These notes report only estimates from a machine-learned model of what the named methods would give, not calculations or measurements. Some random noise has been added.

What does estimated r2SCAN meta-GGA give for the relaxed work of adhesion of the Cr(110)/Ta-terminated tungsten carbide-type TaN(0001) junction incorporating B at an areal density of 2.7 nm^-2 (remark: not checked against measurements)? 6.7 J/m².
The estimated r2SCAN meta-GGA functional places the relaxed work of adhesion for Cu(111)/Ta-terminated tungsten carbide-type TaN(0001) with 11.5 atoms/nm² of Cl between film and substrate (remark: not checked against measurements) at 0.2 J/m².
Going by estimated r2SCAN meta-GGA, the film-substrate work of separation (including relaxation, with the impurity remaining on the surface where it is more stable) for Ni(111) bonded to α-silicon nitride-type Si3N4(0001) with 7.7 H atoms per square nanometre in between (remark: not checked against measurements) should be about 1.3 J/m².
The relaxed adhesion energy (work per area to split the interface, minimized over which surface keeps the impurity) for the Sn(100)/C49-type TiSi2(001) interface after the addition of 12.7 H atoms per square nanometre (remark: this method has passed no lab check, and failed one on pairs that react), according to estimated r²SCAN+rVV10, is 0.7 J/m².
Q: What is the estimated r2SCAN meta-GGA relaxed adhesion energy (work per area to split the interface, minimized over which surface keeps the impurity) for Bi(0001) on MgB-terminated MgB2(10-14) with 8.7 atoms/nm² of Cl trapped beneath the film (remark: not checked against measurements)? A: 0.1 J/m².
The predicted work of separation (relaxed, with the impurity staying on whichever surface gives the lower energy) for the interface between Pd(001) and MoO2(100) containing a sheet density of 8.5e14 Al atoms per cm² (remark: this method has passed no lab check, and failed one on pairs that react), using estimated r²SCAN+rVV10, is 2.32 J/m².
We report the estimated r2SCAN meta-GGA work of separation (relaxed separated slabs minus the joined interface, per unit area, with the impurity on its preferred side) for B-terminated MgB2(0001) coated with In(101), with Mn at 12.3 atoms per nm² at the boundary (remark: not checked against measurements) as about 2.76 J/m².
For the CuZn(110)/Mo2C(111) junction incorporating an amount of F equivalent to 1/4 ML (remark: not checked against measurements), the film-substrate work of separation (including relaxation, with the impurity remaining on the surface where it is more stable) at the estimated r2SCAN meta-GGA level of theory is 1.04 J/m².
